Estimated by a model fitted to DFT

estimated r²SCAN+rVV10 gives Pd(100) [Fm-3m]/Ni2Ge(001) [Pnma] a work of separation W_sep of 3.59 J m⁻².
estimated r²SCAN+rVV10 gives Fe(110) [Im-3m]/Zr2Ni(211) [I4/mcm] a work of separation W_sep of 4.43 J m⁻².
estimated r²SCAN+rVV10 predicts that NdHg(111) [Pm-3m]/Co(111) [Fm-3m] has a work of separation W_sep of 2.79 J m⁻².
estimated r²SCAN+rVV10 gives I4/mmm ZrH2(112) on Pnna GeAsSe(001) (remark: this method failed a lab check: work of separation) a work of separation W_sep of 0.96 J m⁻².
estimated r²SCAN+rVV10 predicts that Ta5Ge3(101) [I4/mcm]/Na(111) [Im-3m] has a work of separation W_sep of 1.35 J m⁻².
estimated r²SCAN+rVV10 gives Re(0001) on In2O3(01−12) (corundum structure) (remark: this method failed a lab check: a work of adhesion's change between two substrates) a work of separation W_sep of 2.24 J m⁻².
estimated r²SCAN+rVV10 gives Rh(110) [Fm-3m]/Bi2Te3(0001) [R-3m] (remark: this method failed a lab check: work of separation) a work of separation W_sep of 2.3 J m⁻².
estimated r²SCAN+rVV10 predicts that NdPt2(100) [Fd-3m]/TiB(001) [Pnma] has a work of separation W_sep of 3.76 J m⁻².
estimated r²SCAN+rVV10 predicts that MgCu2(111) [Fd-3m]/TiSi(001) [Pnma] has a work of separation W_sep of 2.86 J m⁻².
estimated r²SCAN+rVV10 predicts that NiTe2(0001) [P-3m1]/Al(111) [Fm-3m] has a work of separation W_sep of 0.93 J m⁻².
estimated r²SCAN+rVV10 gives HfMo2(100) [Fd-3m]/ZrAl3(001) [I4/mmm] a work of separation W_sep of 3.88 J m⁻².
estimated r²SCAN+rVV10 gives Ga2O3(100) [C2/m]/BaMgF4(010) [Cmc2_1] a work of separation W_sep of 0.7 J m⁻².